Machine-learning estimates, not calculations

surrogate r²SCAN+rVV10 predicts that a film of molybdenum phosphide (0001) (P-6m2) on dizirconium silicide (101) (I4/mcm) has a work of separation of 4.1 J/m².
surrogate r²SCAN+rVV10 gives a film of dysprosium dihydride (110) (Fm-3m) on Sr2Sn (100) (Pnma) (remark: this method failed a lab check: work of separation) a work of separation of 0.9 J/m².
surrogate r²SCAN+rVV10 predicts that Fm-3m MgS(100) on P-43m Cu3NbSe4(100) has a work of separation of 0.6 J/m².
surrogate r²SCAN+rVV10 gives a film of LaRh2 (111) (Fd-3m) on scandium dodecaboride (111) (Fm-3m) a work of separation of 4.6 J/m².
surrogate r²SCAN+rVV10 predicts that a film of Sc3InN (110) (Pm-3m) on RbLaSe2 (10-14) (R-3m) (remark: this method failed a lab check: work of separation) has a work of separation of 1 J/m².
surrogate r²SCAN+rVV10 predicts that a film of iron platinum (001) (P4/mmm) on ceria (111) (Fm-3m) (remark: this method failed a lab check: work of separation) has a work of separation of 2.5 J/m².
surrogate r²SCAN+rVV10 predicts that a film of niobium disilicide (0001) (P6_222) on copper dialuminide (110) (I4/mcm) has a work of separation of 3.3 J/m².
surrogate r²SCAN+rVV10 gives a film of MgMoN2 (0001) (P6_3/mmc) on calcium molybdate (112) (I4_1/a) a work of separation of 1.5 J/m².
surrogate r²SCAN+rVV10 predicts that a film of Zr3Te (110) (I-4) on praseodymium dihydride (110) (Fm-3m) has a work of separation of 2 J/m².
surrogate r²SCAN+rVV10 predicts that P63/mmc MoTe2(0001) on P4/nmm SrHBr(001) has a work of separation of 0.2 J/m².
surrogate r²SCAN+rVV10 predicts that a film of titanium monosilicide (110) (Pnma) on calcium pyroniobate (110) (Fd-3m) (remark: this method failed a lab check: work of separation) has a work of separation of 1.1 J/m².
surrogate r²SCAN+rVV10 gives a film of rhodium silicide (100) (P2_13) on Ba2ZnN2 (001) (I4/mmm) (remark: this method failed a lab check: work of separation) a work of separation of 1.2 J/m².
surrogate r²SCAN+rVV10 predicts that F-43m CuBr(110) on Fd-3m CoAl2O4(110) has a work of separation of 0.9 J/m².
surrogate r²SCAN+rVV10 predicts that a film of TbMg (100) (Pm-3m) on germanium selenide (001) (Pnma) (remark: this method failed a lab check: work of separation) has a work of separation of 2.9 J/m².
surrogate r²SCAN+rVV10 gives a molybdenum (110)/tantalum disilicide (10−11) stack (remark: this method has passed no lab check, and failed one on pairs that react) a work of separation of 4.3 J/m².
surrogate r²SCAN+rVV10 predicts that Pnma LaLuO3(100) on Fd-3m Mg2GeO4(110) has a work of separation of 3 J/m².